# Surrogate-model predictions for possibly hypothetical materials (not first-principles results)

ML-HSE06+SOC gives the In0.5Al0.25Ga0.25As–InAs0.375P0.625 heterointerface, strained to InP (001) (remark: this method failed a lab check) a valence band offset of In0.5Al0.25Ga0.25As with respect to InAs0.375P0.625 of 0.07 eV.

ML-r²SCAN, quasi-harmonic to first order predicts that HfGe3 in #51 has a mean linear thermal expansion coefficient at 300 K from r2SCAN of 10.9 10⁻⁶/K.

ML-r2SCAN gives the (101) surface of CsRb5BaSi8O20 in P1 an IP of 4.51 eV.

ML-HSE06 predicts that Na6Rh2O7 in #214 has an estimated E_gap of 1.29 eV.

ML-r²SCAN+rVV10 with HSE06 band edges gives PbSe(100)/MnF2(100) a valence band offset of PbSe with respect to MnF2 of 2.23 eV.

ML-r2SCAN gives a crystalline Zr3AlN4 gate electrode on Al2O3 (remark: a learned potential made the glass) a work of separation with slabs frozen at the interface geometry of 1.90 J/m^2.

ML-r2SCAN gives orthorhombic magnesium tin nitride (remark: without LO-TO splitting) an ω_max(Γ) of 673 cm⁻¹.

ML-RPBE gives the (111) surface of RhCo3 in Pm-3m a work function φ of 4.83 eV.

ML-r2SCAN predicts that SrZnAs2S7 in #107 (at a temperature of 300 K) has a lattice contribution to thermal conductivity in the isotopically pure limit of 0.46 W m⁻¹ K⁻¹.

ML-r2SCAN gives a-Ti–Ni–Cu–N (73 at.% Ti, 16 at.% Ni, 3 at.% Cu and 8 at.% N) (remark: a learned potential made the glass) a ΔE_form of -0.34 eV per atom.

ML-r²SCAN+rVV10 gives Be2Ga2SbAsTe2 in #6 a formation energy of -0.33 eV per atom.

ML-r²SCAN with hybrid band edges predicts that a Ta0.9Al0.1O2.4/Si stack (remark: a learned potential made the glass; this method failed a lab check) has a conduction band offset of Ta0.9Al0.1O2.4 with respect to Si of 0.63 eV.

ML-r2SCAN predicts that Ti2FeAg in #123 has an estimated E_gap of 0.00 eV.

ML-r2SCAN predicts that Rh2ZnAs (100) in #225 has a work function φ of 4.56 eV.

ML-r2SCAN gives CaTi2O3 (101) in #71 a work function φ of 2.57 eV.

ML-HSE06 gives BaHgZn2S4 (11-1) in #13 (from the bulk band edges) an IP of 5.93 eV.

ML-r2SCAN gives Fe10IrPt2Rh5 in #62 a plasma frequency ω_p of 3.81 eV.

an ML model of the study of a defect (r²SCAN+rVV10, against HSE06's band edges, with one trapped carrier's self-interaction removed) gives an Al-on-Zn substitution (AlZn) in ZnInSbSe in #160 (remark: further charges may be stable) a defect formation energy at mid-gap under the most favorable growth conditions of 0.37 eV.

ML-r2SCAN predicts that the Ta5Si3/SiGe(100) interface has an interface energy per unit area of 1.54 J/m^2.

ML-r²SCAN+rVV10 predicts that MgZn2As2 in P-3m1 has an isotope-pure κ_ph at T = 300 K, averaged over directions (BTE, r2SCAN) of 2.60 W m⁻¹ K⁻¹.

ML-HSE06+SOC gives the Si0.71875Ge0.28125–Si0.34375Ge0.65625 heterointerface, strained to GaAs (110) (remark: this method failed a lab check) a valence band offset of Si0.71875Ge0.28125 with respect to Si0.34375Ge0.65625 of -0.21 eV.

ML-HSE06+SOC predicts that Si0.6875Ge0.1875Sn0.125/Zn0.125Cd0.25Mg0.625S on Ge(110) (remark: this method failed a lab check) has a conduction band offset of Zn0.125Cd0.25Mg0.625S with respect to Si0.6875Ge0.1875Sn0.125 of 0.27 eV.

ML-r2SCAN predicts that La6Y2Ga2Co3Rh in #156 has a modulus of rigidity of 15.5 GPa.

ML-HSE06 gives Mg4ZrO6 in R-3c an electron band mass of 0.80 mₑ.